Surrogate-model predictions

formula; space group; system; theory; result
bixbyite In2O3; Ia-3; one Cl atom in an interstitial position as a nearest neighbour of Nb at a site normally held by In; ML-HSE06; binding energy, neutral complex from neutral partners -0.35 eV
monoclinic HfO2; -; Ba_Hf-Mo_Hf pair; surrogate HSE06; binding energy with pair and constituents neutral 4.01 eV